Formula & Symmetry & Method & Estimated band gap [eV] \\
\hline
Tl$_3$GeTe$_3$ & C2/c & an ML model of an optimally tuned hybrid with spin-orbit coupling & 0.90 \\
PtPd$_{15}$Te$_{16}$ & Im$\bar{3}$m & ML-HSE06 & 0.00 \\
YSiF$_7$ & P2$_1$ & ML-HSE06 & 9.75 \\
Hf$_2$GeO$_6$ & P2$_1$/c & ML-DD-r2SCANH with spin-orbit coupling & 6.93 \\
La$_2$MgIn$_2$ & P4/mbm & ML-HSE06 & 0.00 \\
Na$_2$PtS$_2$ & Cmc2$_1$ & ML-HSE06 & 2.28 \\
CuNi2Mn3(PO4)6 & P1 & ML-HSE06 & 1.71 \\
Y2CS & C2/m & ML-HSE06 & 0.09 \\
CuWFeO$_4$ & Imma & ML-HSE06 & 0.86 \\
La$_6$Al$_4$PtAu$_2$N$_3$ & Pm & ML-HSE06 & 0.00 \\
TiPdAu$_6$ & C2/m & ML-HSE06 & 0.00 \\
Pt$_2$AuS$_4$ & P2/m & ML-DD-RSH-CAM with spin-orbit coupling & 0.89 \\
La$_2$O(SeO$_3$)$_2$ & P4$_2$/ncm & ML-HSE06 & 4.64 \\
H13C10NClO3 & Cm & ML-HSE06 & 3.75 \\
Y$_3$Sb$_3$HfSe$_8$ & R$\bar{3}$m & ML-HSE06 & 0.18 \\
CuInZrTe$_2$S & Cmcm & ML-DD-r2SCANH with spin-orbit coupling & 0.31 \\